Machine-learning estimates, not calculations

formula, system, theory, migration barrier [eV]
fcc gold, fluorine interstitial migration, surrogate r2SCAN, 0.35